Rough figures, taken from calculations and perturbed at random

alpha-GaN, first-neighbour pair formed by Cd occupying one Ga site and one Zn atom in place of a host Ga atom by approximate HSE06 → binding energy at E_F = the valence band's top -0.11 eV
wurtzite ZnO, single In atom replacing Zn directly beside N occupying one O site by approximate HSE06 → energy gain upon In_Zn(+1) + N_O(-1) → In_Zn–N_O(0) 1.18 eV